Task: estimate the ML-r2SCAN result for a film of ScZn on SiGe(110).
Answer: interfacial energy σ -0.42 J m-2

Task: estimate the ML-r2SCAN result for ZrCr2 on 4H-SiC(000-1).
Answer: interfacial energy σ 0.50 J m-2